## Pm-3m BaMoO3(110) on I-42d CuAlTe2(001)
ML-r2SCAN+rVV10 with HSE06 band edges results
remark: this method failed a lab check
n-type barrier height: 1.33 eV

## RhSrAsO₆ (P312, no. 149), Rh–Sr exchange defect, charge: 0
ML-DFT (r2SCAN) results
site-exchange energy for two neighboring atoms: 5.14 eV

## åkermanite-type CoBa₂Ge₂O₇, Ba vacancy hopping, ion charge: 2, path: the easiest
ML-r2SCAN+U on a learned potential's paths results
migration barrier: 1.00 eV

## Hf-Al-Mg-Mo compound HfAlMgMo₃ (P6̄m2, no. 187)
ML-DFT (r2SCAN) results
predicted bandgap: 0.00 eV

## GaAgGeS₄ (I4̄, no. 82), N incorporated on the Ge sublattice (NGe)
ML-r2SCAN with HSE06 band edges results
remark: further charges may be stable
trap level E_t − E_v (0/−1): 1.58 eV

## Ni₂Mg₂As₆O₁₉ (P321, no. 150), O vacancy (VO)
ML-DD-RSH-CAM results
remark: further charges may be stable
trap level E_t − E_v (+1/0): 3.68 eV

## Si₂₈.₅Ca₈.₁Al₄.₁O₃₅.₆N₂₃.₇ glass
ML-r2SCAN+rVV10 results
remark: a learned potential made the glass
formation energy per atom: -2.29 eV/atom

## titanium iron cobalt arsenide (Ti₅₀Fe₃Co₂As₂₅) (P3̄, no. 147)
ML-hybrid DFT (HSE06) results
predicted bandgap: 0.00 eV

## Ba6Ga3O8F3 (I4/mmm)
ML-DFT (r2SCAN) results
E_form: -2.88 eV/atom

## La2MnNi2Ge2Au3 (Cm)
ML-DFT (r2SCAN) results
bare plasma frequency ω_pl: 3.00 eV

## barium zinc tin sulfide (BaZnSnS₄) (P1̄, no. 2)
ML-r2SCAN+rVV10 results
effective mass (holes): 1.23 m0

## Cu4(PO4)3 (P-1), (001) surface, from the bulk band edges
ML-hybrid DFT (HSE06) results
ionization energy: 8.12 eV

## largely disordered Zr3Sb on amorphous Al2O3
ML-DFT (r2SCAN) results
remark: a learned potential made the glass; this method failed a lab check
effective metal work function: 3.62 eV

## calcium aluminum nitride (Ca₃AlN₃) (P4/mmm, no. 123), N antisite on the Al site (NAl)
ML-r2SCAN with HSE06 band edges results
remark: further charges may be stable
trap level E_t − E_v (0/−1): 1.07 eV

## barium phosphide (Ba₅P₄) (Pnma, no. 62), (100) facet, from the bulk band edges
ML-hybrid DFT (HSE06) results
ionization energy: 2.38 eV

## Ag (Fm-3m), dilute Pd solute
ML-DFT (r2SCAN) results
impurity solution energy relative to its pure element: -0.22 eV

## mercury sulfide (HgS) (P6₄22, no. 181), S antisite on the Hg site (SHg)
ML-DD-RSH-CAM results
remark: further charges may be stable
trap level E_t − E_v (0/−1): 1.72 eV

## In₃ClS₂ (Immm, no. 71), (130) facet
ML-DFT (r2SCAN) results
WF: 4.07 eV

## Ti₃AlC (111) on a BaHfN₂ (001) substrate
ML-r2SCAN+rVV10 with HSE06 band edges results
remark: this method failed a lab check
n-type barrier height: 0.86 eV

## CaIrZnAl (C2/m), (20-1) surface
ML-DFT (r2SCAN) results
WF: 2.86 eV

## amorphous Ge70Cu30 oxide
ML-DFT (r2SCAN) results
remark: a learned potential made the glass
static relative permittivity: 7.6

## NaCl (100) grown on ScTaO₄ (110), coincidence cell 2
ML-r2SCAN+rVV10 with HSE06 band edges results
VBO (NaCl relative to ScTaO₄): 0.00 eV

## Na3AlF6 (R-3)
ML-DFT (r2SCAN) results
remark: without LO-TO splitting
ω_max(Γ): 623 cm^-1

## K₂₁In₁₄SiAg₂Te₃₁ (P1̄, no. 2)
ML-DFT (r2SCAN) results
r2SCAN high-frequency relative permittivity: 5.73